# Predictions of a model fitted to DFT

With ML-HSE, we obtain for PdPb2O5 (palladium lead oxide) (space group Pnma) a predicted energy band gap of 0.22 eV.